# Machine-learning estimates for possibly hypothetical materials

[ML-r2SCAN] SrZn2In3 (C2/m, No. 12): transverse wave speed cT = 1.81 km s⁻¹
[ML-r²SCAN+U] Sr6Co3RhO12 (P-1, No. 2): transverse wave speed cT = 3.19 km s⁻¹